Estimated by a model fitted to DFT

Formula & Theory & Remark & Work per unit area to separate the interface into two free surfaces [J/m²] \\
\hline
P42/mnm MoO2(101) on C2/c SnNb2O6(100) & ML-estimated r²SCAN+rVV10 & this method failed a lab check: work of separation & 0.96 \\
film of Fm$\bar{3}$m PbSe (111) on Fm$\bar{3}$m CdF$_{2}$ (111) & ML-estimated r²SCAN+rVV10 & - & 0.38 \\
film of Cmcm ScGe$_{2}$ (010) on Fm$\bar{3}$m Ni (111) & ML-estimated r²SCAN+rVV10 & - & 3.7 \\
film of P6$_{3}$/mmc Er (0001) on Pm$\bar{3}$n Nb$_{3}$Te (111) & ML-estimated r²SCAN+rVV10 & - & 3.04 \\
film of Fm$\bar{3}$m ZrC (100) on P4$_{1}$32 Mo$_{3}$Al$_{2}$C (100) & ML-estimated r²SCAN+rVV10 & - & 3.31 \\
film of C2/m TiO (20$\bar{1}$) on P6$_{3}$/mmc Zr$_{2}$InN (0001) & ML-estimated r²SCAN+rVV10 & - & 2.79 \\
film of Ibam Ti$_{6}$Ge$_{5}$ (110) on Fd$\bar{3}$m Si (110) & ML-estimated r²SCAN+rVV10 & this method failed a lab check: work of separation & 3.14 \\
Ccce AuSn4(010) on P63/mmc Cd(10-11) & ML-estimated r²SCAN+rVV10 & - & 1.01 \\
P63/mmc Nb4AlC3(0001) on P6/mmm SrPd5(10-10) & ML-estimated r²SCAN+rVV10 & - & 4.56 \\
film of I4/mmm Gd$_{2}$BiO$_{2}$ (101) on P6/mmm ZrB$_{2}$ (10$\bar{1}$1) & ML-estimated r²SCAN+rVV10 & - & 1.6 \\
film of Fm$\bar{3}$m YB$_{12}$ (110) on I4/mmm CsAuCl$_{3}$ (112) & ML-estimated r²SCAN+rVV10 & this method failed a lab check: work of separation & 1.27 \\
film of P6$_{3}$/mmc MoS$_{2}$ (0001) on Pmc2$_{1}$ AlInN$_{2}$ (110) [wurtzite (10-10)] & ML-estimated r²SCAN+rVV10 & - & 0.64 \\